{"formula": "Ba2CdAs2", "sg": "Cmc21", "xc": "ML-r2SCAN and r2SCAN+rVV10", "ε_inf": 9.4}
{"formula": "hexagonal K2NaAs (potassium sodium arsenide)", "sg": "P6_3/mmc", "xc": "ML-r2SCAN", "ε_inf": 6.07}
{"formula": "Ti2Ir2Au9Se2", "sg": "P3m1", "xc": "ML-r2SCAN", "plasma frequency ωp [eV]": 3.09}
{"formula": "Sb3Al/a-ZrO2 interface", "xc": "ML-r2SCAN", "remark": "a learned potential made the glass", "W_sep (unrelaxed) [J/m2]": 1.38}
{"formula": "orthorhombic strontium metaniobate(1 2 1)", "sg": "Pbcn", "case": "from the bulk band edges", "xc": "ML-HSE06", "ionisation energy [eV]": 8.31}
{"formula": "In0.5625Ga0.4375As/Al0.3125Ga0.6875As0.8125Sb0.1875 on In0.375Al0.625As(110)", "xc": "ML-HSE06 with spin–orbit coupling", "remark": "this method failed a lab check", "Ec(Al0.3125Ga0.6875As0.8125Sb0.1875) - Ec(In0.5625Ga0.4375As) [eV]": 0.46}
{"formula": "amorphous Hf92Zr6Ge2 oxide", "xc": "ML-r2SCAN+rVV10", "remark": "a learned potential made the glass", "energy of formation [eV atom⁻¹]": -3.69}
{"formula": "tetragonal AgIn2PSe2", "sg": "I-4m2", "case": "Sr incorporated on the Ag sublattice", "xc": "ML-HSE06", "remark": "further charges may be stable", "ε(+1/0) − Ev [eV]": 0.85}